Properties predicted by machine learning for possibly hypothetical materials

ML-r2SCAN meta-GGA predicts that crystalline Ti3HfN4 deposited on amorphous Al2O3 (remark: a learned potential made the glass) has a work of separation with slabs frozen at the interface geometry of 1.37 J/m2.
ML-r2SCAN meta-GGA gives Ni9InSn2 [P4/mmm, #123] an enthalpy of formation of -0.09 eV atom⁻¹.
ML-r2SCAN meta-GGA predicts that SbY on amorphous ZrO2 with 4.5 O/nm² between them (remark: a learned potential made the glass; this method failed a lab check) has an EWF of 3.81 eV.
ML-HSE06 hybrid DFT predicts that a Cu_Nb center in niobium(V) oxynitride [P21/c, #14] (remark: further charges may be stable) has a (0/+) CTL above the VBM of 0.42 eV.
ML-r2SCAN with HSE06 band edges gives Ag3Sb on top of Si(110) (remark: this method failed a lab check) an electron Schottky barrier of 0.67 eV.
ML-r2SCAN meta-GGA predicts that La2Ni5Pt [Pbam] has an intraband plasma frequency of 2.64 eV.
ML-r2SCAN, quasi-harmonic to first order predicts that La3Co4P4 [Immm, #71] has a direction-averaged linear expansion coefficient α_L(300 K) computed with the r2SCAN functional of 11.7 10⁻⁶/K.
ML-r2SCAN+rVV10 predicts that tetragonal Ti5Si4(101) deposited on rhombohedral Bi2Te3(0001) (remark: this method failed a lab check) has an interfacial work of separation of 1.38 J/m2.